Surrogate-model predictions for real and hypothetical materials.

- cubic O₁₂Sc₄Ti₃ (I4̄3d, cubic): ML-r²SCAN shear modulus 46.1 GPa
- Mg2Al3Zn4 (P312): ML-r²SCAN shear modulus 28.9 GPa
- orthorhombic BiCs₄FeO₆ (Amm2, orthorhombic): ML-r²SCAN+U shear modulus 16.1 GPa
- tetragonal AuCaPtSi₂ (I4/mmm, tetragonal): ML-r²SCAN shear modulus 41.7 GPa